| compound | theory | remark | Schottky barrier to the conduction band [eV] |
|---|---|---|---|
| Mg₂Au/BP(001) interface | ML-r²SCAN with HSE06 band edges | this method failed a lab check | 1.05 |
| LaTe/InAs(001) interface | ML-r²SCAN with HSE06 band edges | this method failed a lab check | -0.57 |
| PtGe₂/AlN(0001̄) interface | ML-r²SCAN with HSE06 band edges | this method failed a lab check | 2.84 |
| Nb₃Sn/AlSb(110) interface | ML-r²SCAN with HSE06 band edges | this method failed a lab check | 0.88 |
| Li on AlN(10-10) | ML-r²SCAN with HSE06 band edges | this method failed a lab check | 2.54 |
| Cr/α-Ga₂O₃(0001) interface | ML-r²SCAN with HSE06 band edges | this method failed a lab check | 0.44 |
| V2H on SiGe(001) | ML-r²SCAN with HSE06 band edges | this method failed a lab check | 0.65 |
| NbPt₂/AlGaAs₂(001) interface | ML-r²SCAN with HSE06 band edges | this method failed a lab check | 0.92 |